Estimated by a model fitted to DFT

## cubic BaMoO₃(110)/cubic SrN₂O₆(110)
surrogate r2SCAN+rVV10 results
remark: this method failed a lab check: work of separation
work of interfacial separation: 0.92 J/m2